Neural-network predictions for known or invented materials (not calculations):

## triclinic Mg₃CrN₄ (P1̄)
ML-hybrid DFT (HSE06) results
predicted VBM–CBM gap: 2.3 eV